Compound	Symmetry	Method	Predicted band gap [eV]
KPbGaF6	Imma, #74	ML-HSE06	6.18
Li2InTeS2	Cc	ML-HSE06	1.41